Machine-learning estimates, not calculations

We ran ML-estimated r²SCAN+rVV10 on a Cu(001) coating on Li2O(110) (remark: this method failed a lab check: a work of adhesion's change between two substrates) and found that its interfacial cleavage energy is 1.1 J/m2.
When cubic FeNi3(110)/orthorhombic Co2Si(100) is calculated with ML-estimated r²SCAN+rVV10, the work of separation (WoS) is 5.3 J/m2.
We ran ML-estimated r²SCAN+rVV10 on cubic BaSnO3(110)/pyrite-type RuSe2(100) and found that its work of separation (WoS) is 1 J/m2.
When B2 ErMg(100)/hexagonal WC(10-10) is calculated with ML-estimated r²SCAN+rVV10, the work of separation (WoS) is 4 J/m2.